Within ML-r2SCAN, Sr3Co3Sn2Ge4Ir2 (Pmc21) is found to have a lowest plasmon energy ħω_pl of 15 eV. Within ML-r2SCAN+rVV10, La$_{5}$AgS$_{4}$ (I4/mmm) is found to have a lowest plasmon energy ħω_pl of 11 eV. Sr$_{2}$InAsP$_{2}$Pt$_{12}$ (P4/mmm) was studied in ML-r2SCAN, where its lowest plasmon energy ħω_pl equals 15 eV. Within ML-r2SCAN, Sc2TiN2 (R-3m) is found to have a lowest plasmon energy ħω_pl of 13 eV. Lu4Al3In3Cu8 (Cmce) was studied in ML-r2SCAN, where its lowest plasmon energy ħω_pl equals 14 eV. LaIn$_{11}$Rh (C2/m) was studied in ML-r2SCAN, where its lowest plasmon energy ħω_pl equals 12 eV. CaPdGa6 (P4/mmm) was studied in ML-r2SCAN, where its lowest plasmon energy ħω_pl equals 14 eV. BaY12In12Co3Ni8 (P2/m) was studied in ML-r2SCAN, where its lowest plasmon energy ħω_pl equals 13 eV. Ca2O3Sn2 (C2/m) was studied in ML-r2SCAN, where its lowest plasmon energy ħω_pl equals 4 eV. Within ML-r2SCAN, ScO$_{5}$ (C2/m) is found to have a lowest plasmon energy ħω_pl of 2 eV. Within ML-r2SCAN, BiF$_{2}$ (P4$_{2}$/mnm) is found to have a lowest plasmon energy ħω_pl of 2 eV. Within ML-r2SCAN, Ca3Zn2In4Ag2 (I-43m) is found to have a lowest plasmon energy ħω_pl of 11 eV.